Estimates for ideal, clean interfaces

I4_1md NbAs(001)/Fm-3m LiBr(100) | ML-r2SCAN+rVV10 (remark: this method failed a lab check: work of separation) | separation work 0.93 J m⁻²
Pm-3m CuAu3(111) on Pca21 Bi2MoO6(120) | ML-r2SCAN+rVV10 (remark: this method failed a lab check: work of separation) | separation work 0.82 J m⁻²
Fm-3m Ca(110) on Pm-3m CoGa(110) | ML-r2SCAN+rVV10 | separation work 2.01 J m⁻²
Fm-3m Cu(111)/R-3m NaTmS2(10-14) | ML-r2SCAN+rVV10 (remark: this method failed a lab check: work of separation) | separation work 1.18 J m⁻²
I4/mcm Zr2Ni(101)/Fm-3m NiSi2(111) | ML-r2SCAN+rVV10 | separation work 4.11 J m⁻²
Pnma PtSi(100) on R-3m NaInSe2(01-12) | ML-r2SCAN+rVV10 (remark: this method failed a lab check: work of separation) | separation work 0.96 J m⁻²
Fd-3m ZrMo2(100)/Pnma GeSe(100) | ML-r2SCAN+rVV10 (remark: this method failed a lab check: work of separation) | separation work 3.1 J m⁻²
I-42m Cu2CdSiTe4(103) on Pn-3m Cu2O(110) | ML-r2SCAN+rVV10 | separation work 1.03 J m⁻²
Pm-3m PrCd(111)/I4/mcm W5Si3(101) | ML-r2SCAN+rVV10 | separation work 3.19 J m⁻²
Fddd TiSi2(111) on Pnma Nb2C(100) | ML-r2SCAN+rVV10 | separation work 3.76 J m⁻²
Sc(0001) on RuB2(210) (ruthenium diboride structure) | ML-r2SCAN+rVV10 (remark: this method has passed no lab check, and failed one on pairs that react) | ideal work of separation (W_sep) 4.38 J m⁻²
Fm-3m Ca(111)/Fm-3m YSe(100) | ML-r2SCAN+rVV10 | separation work 0.83 J m⁻²
Fm-3m PrH2(111)/C2/m MgMoO4(110) | ML-r2SCAN+rVV10 (remark: this method failed a lab check: work of separation) | separation work 1.01 J m⁻²
Pnma MoO3(100) on Pm-3m KMgF3(110) | ML-r2SCAN+rVV10 | separation work 0.2 J m⁻²
TiN(001) on CeO2(111) (fluorite structure) | ML-r2SCAN+rVV10 (remark: this method failed a lab check: a work of adhesion's change between two substrates) | ideal work of separation (W_sep) 1.61 J m⁻²
Fd-3m ZrW2(100)/Im-3m Na(100) | ML-r2SCAN+rVV10 | separation work 1.62 J m⁻²
Im-3m W(110)/R-3m KPrO2(10-14) | ML-r2SCAN+rVV10 (remark: this method failed a lab check: work of separation) | separation work 0.93 J m⁻²
Fm-3m Co2MnGa(110) on Fd-3m Mg2GeO4(110) | ML-r2SCAN+rVV10 (remark: this method failed a lab check: work of separation) | separation work 2.12 J m⁻²
CuAu(101) on SnO(001) (litharge structure) | ML-r2SCAN+rVV10 (remark: this method failed a lab check: a work of adhesion's change between two substrates) | ideal work of separation (W_sep) 1.01 J m⁻²
Fm-3m La(111)/Pnma NiGe(001) | ML-r2SCAN+rVV10 | separation work 2.87 J m⁻²
Fm-3m Al(111)/Pnma Sr2Sn(100) | ML-r2SCAN+rVV10 (remark: this method failed a lab check: work of separation) | separation work 1.09 J m⁻²
Pm-3m Fe4N(110) on Pnnm FeP2(001) | ML-r2SCAN+rVV10 (remark: this method failed a lab check: work of separation) | separation work 3.45 J m⁻²
R32 Ni3S2(10-11)/P2_13 PtAl(110) | ML-r2SCAN+rVV10 | separation work 1.91 J m⁻²
P6_3/mmc NiAs(10-10)/Fd-3m Bi2Ir2O7(100) | ML-r2SCAN+rVV10 | separation work 1.3 J m⁻²